crystal, symmetry, functional, remark, predicted onset above band gap [eV]
Rb3VO3Se, #161, ML-r2SCAN shifted to the HSE06 gap, -, 0.000
Pt3SnO8, R-3m, ML-r2SCAN+U shifted to the HSE06 gap, -, 0.247
Nb4KrF22, #1, ML-r2SCAN shifted to the HSE06 gap, -, 0.061
YGa2BO6, #15, ML-r2SCAN shifted to the HSE06 gap + spin-orbit coupling, -, 0.219
NaLuCl4, #60, ML-r2SCAN+rVV10 shifted to the HSE06 gap, -, 0.126
Cs3(TeO3)I, #148, ML-r2SCAN shifted to the HSE06 gap + spin-orbit coupling, -, 0.026
Cs4In2Se5, P-1, ML-r2SCAN+rVV10 shifted to the HSE06 gap, -, 0.123
TlMnVBr6, #5, ML-r2SCAN+U+rVV10 shifted to the HSE06 gap, -, 0.119
CuHgSCl, #33, ML-r2SCAN+rVV10 shifted to the HSE06 gap, -, 0.145
MgBeNF, #166, ML-r2SCAN shifted to the HSE06 gap, -, 0.640
Sr3Ga2O5Cl2, #19, ML-r2SCAN shifted to the HSE06 gap, -, 0.102
SmSbO4, #14, ML-r2SCAN shifted to the HSE06 gap, 4f levels left out, 0.276
CaPdScO4, #15, ML-r2SCAN shifted to the HSE06 gap, -, 0.160
Cs5Be6I2Br23, #146, ML-r2SCAN shifted to the HSE06 gap + spin-orbit coupling, -, 0.043
Li3Ce2TlSe6, #12, ML-r2SCAN shifted to the HSE06 gap, -, 0.198
CaPbF6, #225, ML-r2SCAN shifted to the HSE06 gap, -, 0.483
ScBi3Mn8O20, #6, ML-r2SCAN+U shifted to the HSE06 gap, -, 0.170
CoTaSbO6, #2, ML-r2SCAN shifted to the HSE06 gap, -, 0.356
Zn5Bi2Te8, #119, ML-r2SCAN+rVV10 shifted to the HSE06 gap, -, 0.302
InCrSnCl6, P312, ML-r2SCAN+U+rVV10 shifted to the HSE06 gap, -, 0.164
NiV2F12, #4, ML-r2SCAN+U shifted to the HSE06 gap, -, 0.042
Na2Si2O5, Pna21, ML-r2SCAN shifted to the HSE06 gap, -, 0.504
Sr5Al4TeO14, #2, ML-r2SCAN shifted to the HSE06 gap, -, 0.539
La2Ag2SnSe4, #42, ML-r2SCAN+rVV10 shifted to the HSE06 gap, -, 0.380